Q: What does ML-GGA-PBEsol give for MoMnN (111) in P2_1/c, No. 14?
A: The work function is 4.20 eV.

Q: What does ML-r²SCAN+rVV10 give for Ti2AsCl2 in bilayer form (remark: this method failed a lab check)?
A: The work of separation is 0.263 J/m².